According to ML-r2SCAN meta-GGA, the (100) surface of As1 Li1 S4 Zn1 (I-4) has an E_vac − E_VBM of 6.37 eV.
According to ML-r2SCAN+rVV10, the (01-12) surface of F2 O4 Th1 Y2 (P-3m1) has an E_vac − E_VBM of 5.99 eV.
According to ML-r2SCAN meta-GGA, the (01-1) surface of Ag1 Cr1 S2 (P-1) has an E_vac − E_VBM of 5.61 eV.
According to ML-r2SCAN meta-GGA, the (0001) surface of RbHfAsSe (R3m) has an E_vac − E_VBM of 1.32 eV.
According to ML-r2SCAN meta-GGA, the (0001) surface of Ca5 Ge1 P2 (P63/mmc) has an E_vac − E_VBM of 2.44 eV.
At the ML-r2SCAN meta-GGA level, the (100) surface of Ba2 In2 O5 (P21/c) shows an E_vac − E_VBM of 5.40 eV.
At the ML-r2SCAN meta-GGA level, the (10-14) surface of In1 Li1 Se2 (R-3m) shows an E_vac − E_VBM of 5.59 eV.
At the ML-r2SCAN+rVV10 level, the (135) surface of Cu2S3 (Fdd2) shows an E_vac − E_VBM of 5.07 eV.
At the ML-r2SCAN+rVV10 level, the (0001) surface of In2 Te3 (R-3) shows an E_vac − E_VBM of 5.54 eV.
At the ML-r2SCAN meta-GGA level, the (010) surface of Ga3 O6 Sc1 (P-1) shows an E_vac − E_VBM of 7.03 eV.
According to ML-r2SCAN+U, the (0001) surface of GeMo2O8 (P-31c) has an E_vac − E_VBM of 9.37 eV.
According to ML-r2SCAN+rVV10, the (11-20) surface of Ag3 Ga1 H6 (R-3) has an E_vac − E_VBM of 5.43 eV.
According to ML-r2SCAN+U, the (10-11) surface of K2 Ni2 O7 Ti2 (P-31m) has an E_vac − E_VBM of 4.36 eV.
At the ML-r2SCAN+rVV10 level, the (102) surface of Be2 In1 N4 P1 (I-42m) shows an E_vac − E_VBM of 5.45 eV.
At the ML-r2SCAN meta-GGA level, the (113) surface of CrVO2Cl2 (Pmm2) shows an E_vac − E_VBM of 5.49 eV.
At the ML-r2SCAN meta-GGA level, the (110) surface of BiOF (P41212) shows an E_vac − E_VBM of 5.99 eV.
According to ML-r2SCAN meta-GGA, the (001) surface of Br1 Cd2 Ga1 O3 (P4/nmm) has an E_vac − E_VBM of 7.15 eV.
According to ML-r2SCAN meta-GGA, the (100) surface of O2 Zr1 (P21/c) has an E_vac − E_VBM of 7.31 eV.
At the ML-r2SCAN meta-GGA level, the (210) surface of YTiNbO6 (Pna21) shows an E_vac − E_VBM of 6.94 eV.
According to ML-r2SCAN meta-GGA, the (001) surface of Cr1 Ge1 Rb1 S3 Se1 (R-3) has an E_vac − E_VBM of 3.83 eV.
According to ML-r2SCAN+rVV10, the (211) surface of Cu1 In5 S4 Se4 (P-42m) has an E_vac − E_VBM of 5.70 eV.
At the ML-r2SCAN meta-GGA level, the (20-1) surface of Ba16 O32 Sn7 Ti1 (C2/m) shows an E_vac − E_VBM of 3.71 eV.
According to ML-r2SCAN meta-GGA, the (010) surface of Cs2 S3 Sn1 (C2/m) has an E_vac − E_VBM of 4.86 eV.
At the ML-r2SCAN+U level, the (001) surface of Ba2 Bi1 O11 V3 (P-1) shows an E_vac − E_VBM of 6.22 eV.
At the ML-r2SCAN+rVV10 level, the (111) surface of As2 Cu1 F12 (P-1) shows an E_vac − E_VBM of 9.49 eV.
At the ML-r2SCAN+rVV10 level, the (131) surface of Li6 Mg3 Se10 Zr2 (Fmm2) shows an E_vac − E_VBM of 5.52 eV.
At the ML-r2SCAN meta-GGA level, the (111) surface of Ca2Mg8Si2As3P (C2) shows an E_vac − E_VBM of 3.69 eV.
According to ML-r2SCAN+rVV10, the (10-12) surface of Cl3 Tl1 (P-3c1) has an E_vac − E_VBM of 8.21 eV.
According to ML-r2SCAN meta-GGA, the (0001) surface of In1 O8 Rb1 W2 (P-3m1) has an E_vac − E_VBM of 6.75 eV.
At the ML-r2SCAN+rVV10 level, the (01-11) surface of Ba3 In2 Mo1 O9 (P-3m1) shows an E_vac − E_VBM of 4.86 eV.
At the ML-r2SCAN meta-GGA level, the (11-20) surface of ZnHfO3 (R3c) shows an E_vac − E_VBM of 6.70 eV.
At the ML-r2SCAN meta-GGA level, the (10-10) surface of Cs1 Pr1 S6 Se10 Sr16 (P6222) (remark: 4f levels left out) shows an E_vac − E_VBM of 2.81 eV.